ML-hybrid DFT (HSE06) predicts that a-SiLaTiOx (Si:La:Ti = 57:33:10) (remark: a learned potential made the glass) has an estimated gap with tail states of 4.98 eV.
an ML model of a learned potential gives a-Si-Ta-O-N (cation ratio Si:Ta = 58:42, N/(N+O) = 0.07) a density of 4.29 g/cm³.
ML-r2SCAN+rVV10 gives Pb2OICl in Cmme a mean electron mass of 0.37 m_e.
ML-r2SCAN+rVV10 with HSE06 band edges gives the I-42m Ag2BaGeS4 (100)/Fm-3m GeTe (100) heterointerface, lattice match 2 a valence offset (film less substrate) of -0.94 eV.